Surrogate-model predictions

- orthorhombic BaMgF4(010) on top of orthorhombic V2MoO8(010): estimated r2SCAN+rVV10 work of separation W_sep 0.65 J m-2
- α-Co2Si(100) on top of pyroxene-type BiGaO3(100): estimated r2SCAN+rVV10 (remark: this method failed a lab check: work of separation) work of separation W_sep 2.02 J m-2
- cubic Laves phase YRh2(110) on top of monoclinic SrAl4O7(001): estimated r2SCAN+rVV10 (remark: this method failed a lab check: work of separation) work of separation W_sep 1.91 J m-2
- Cu3Au-type VIr3(110) on top of tetragonal Sr3Ti2O7(001): estimated r2SCAN+rVV10 (remark: this method failed a lab check: work of separation) work of separation W_sep 1.43 J m-2
- CuAu-type NbIr(101) on top of rhombohedral CaCN2(01-12): estimated r2SCAN+rVV10 (remark: this method failed a lab check: work of separation) work of separation W_sep 1.07 J m-2
- Re(0001) deposited on MoB(112): estimated r2SCAN+rVV10 (remark: this method has passed no lab check, and failed one on pairs that react) work of separation W_sep 4.93 J m-2
- cubic ScAl3(100) on top of rhombohedral LaCuO2(01-12): estimated r2SCAN+rVV10 (remark: this method failed a lab check: work of separation) work of separation W_sep 1.74 J m-2
- cubic Co2MnGa(111) on top of face-centered cubic Ag(110): estimated r2SCAN+rVV10 work of separation W_sep 2.83 J m-2
- Fm-3m Ag(100) on Fm-3m Rb2O(110): estimated r2SCAN+rVV10 (remark: this method failed a lab check: work of separation) work of separation W_sep 0.69 J m-2
- Sb(0001) deposited on Li3PO4(110): estimated r2SCAN+rVV10 (remark: this method failed a lab check: a work of adhesion's change between two substrates) work of separation W_sep 0.24 J m-2
- hexagonal Ta2GaC(0001) on top of face-centered cubic Pt(110): estimated r2SCAN+rVV10 work of separation W_sep 6.24 J m-2
- hexagonal YSi2(10-10) on top of rhombohedral In6WO12(11-20): estimated r2SCAN+rVV10 (remark: this method failed a lab check: work of separation) work of separation W_sep 1.3 J m-2
- 1:2 ordered perovskite Ba3MgNb2O9(11-20) on top of rhombohedral BaTiF6(01-12): estimated r2SCAN+rVV10 work of separation W_sep 1.61 J m-2
- hexagonal TaS2(0001) on top of D019 Ti3Al(10-10): estimated r2SCAN+rVV10 work of separation W_sep 2.97 J m-2
- B35 CoSn(0001) on top of cubic SnTe(111): estimated r2SCAN+rVV10 (remark: this method failed a lab check: work of separation) work of separation W_sep 1.3 J m-2
- hexagonal LaCu2(10-11) on top of cubic CoSi(100): estimated r2SCAN+rVV10 work of separation W_sep 2.76 J m-2
- monoclinic NbTe2(20-1) on top of fluorite-type DyH2(111): estimated r2SCAN+rVV10 work of separation W_sep 1.38 J m-2
- Cmcm YGe(001) on P42/mnm MoO2(101): estimated r2SCAN+rVV10 work of separation W_sep 2.1 J m-2
- P-421c Pd4S(100) on Pm-3m Ba3SnO(110): estimated r2SCAN+rVV10 work of separation W_sep 1.88 J m-2
- orthorhombic Zr3AlN(010) on top of trigonal ZrS2(0001): estimated r2SCAN+rVV10 (remark: this method failed a lab check: work of separation) work of separation W_sep 2.46 J m-2
- cubic LaS(100) on top of hexagonal BaAg5(0001): estimated r2SCAN+rVV10 work of separation W_sep 1.14 J m-2
- ζ-Fe2N-type W2C(101) on top of L21 Co2MnGe(111): estimated r2SCAN+rVV10 work of separation W_sep 5 J m-2
- Mg(0001) deposited on GaPO4(01−12): estimated r2SCAN+rVV10 (remark: this method failed a lab check: a work of adhesion's change between two substrates) work of separation W_sep 1.52 J m-2
- cubic Si(111) on top of matlockite-type NdOCl(001): estimated r2SCAN+rVV10 work of separation W_sep 0.57 J m-2
- tetragonal NbP(101) on top of cubic CaF2(111): estimated r2SCAN+rVV10 (remark: this method failed a lab check: work of separation) work of separation W_sep 0.64 J m-2
- cubic ZnGa2O4(110) on top of tetragonal InGaAs2(100) [zincblende (110)]: estimated r2SCAN+rVV10 work of separation W_sep 1.17 J m-2
- FeB-type ZrGe(110) on top of double perovskite Ca3WO6(010): estimated r2SCAN+rVV10 (remark: this method failed a lab check: work of separation) work of separation W_sep 2.1 J m-2
- Pm-3m TmMg(100) on Pm-3m HoRh(110): estimated r2SCAN+rVV10 work of separation W_sep 2.55 J m-2
- cubic ScPd3(100) on top of rhombohedral BaTiO3(11-20): estimated r2SCAN+rVV10 (remark: this method failed a lab check: work of separation) work of separation W_sep 1.56 J m-2
- orthorhombic IrGe(011) on top of orthorhombic Si2N2O(100): estimated r2SCAN+rVV10 (remark: this method failed a lab check: work of separation) work of separation W_sep 1.92 J m-2
- orthorhombic Mo2C(101) on top of trigonal ZrTe2(0001): estimated r2SCAN+rVV10 work of separation W_sep 1.71 J m-2
- tetragonal Ni2B(110) on top of t-ZrO2(100): estimated r2SCAN+rVV10 (remark: this method failed a lab check: work of separation) work of separation W_sep 1.98 J m-2